Formula  Space group  Functional  Result
Sr2Co3OsAs4  P-4m2  ML-r²SCAN  plasma frequency 2.87 eV
Sc3FeGa3  Ima2  ML-r²SCAN  plasma frequency 2.04 eV
In2FeNiW2  Cmm2  ML-r²SCAN  plasma frequency 2.16 eV
HfTiRh2  C2/m  ML-r2SCAN, from the Fermi surface  mean plasma frequency 3.47 eV
La5RuAs2  Pbam  ML-r²SCAN  plasma frequency 1.84 eV
TlCuTeSe3  Pmmm  ML-r2SCAN+rVV10  plasma frequency 2.70 eV
Cr2InC  R-3m  ML-r²SCAN  plasma frequency 2.33 eV
Ba2PtAs3  Fmmm  ML-r2SCAN+rVV10  plasma frequency 2.66 eV
HfZrSn2Te2  P6_3mc  ML-r²SCAN  plasma frequency 2.39 eV
CaRuB  P4/nmm  ML-r²SCAN  plasma energy in r2SCAN 3.39 eV
Ni15RhIr4  P4/mmm  ML-r²SCAN  plasma frequency 4.83 eV
antiperovskite Ni3InN  -  ML-r²SCAN  plasma frequency 3.09 eV
Ga2Cu5Ag3Sb2Au8  P-62m  ML-r²SCAN  plasma frequency 5.05 eV
LuNi  Pm-3m  ML-r²SCAN  plasma frequency 6.50 eV
Ba2Sr2ZnIn2  P6/mmm  ML-r²SCAN  plasma frequency 2.10 eV
BaPdPt2  P6_3/mmc  ML-r²SCAN  plasma frequency 3.06 eV
YRh2Ga2B  Cmc2_1  ML-r²SCAN  plasma frequency 3.10 eV
In3Sn2GeTe6  C2/m  ML-r2SCAN+rVV10  plasma frequency 3.94 eV
Ti2Ni2Ga  P42/mnm  ML-r²SCAN  plasma frequency 3.11 eV
Mg3NbPt4  R-3m  ML-r²SCAN  plasma frequency 4.62 eV
Ba3Pt2Sb2  C2/m  ML-r2SCAN+rVV10  plasma frequency 2.49 eV
Rh2Ga3Al  Cmcm  ML-r²SCAN  plasma frequency 4.53 eV
Y2PtZn16  R3m  ML-r²SCAN  plasma frequency 3.75 eV
MgLa3  Pm-3m  ML-r2SCAN, from the Fermi surface  mean plasma frequency 3.56 eV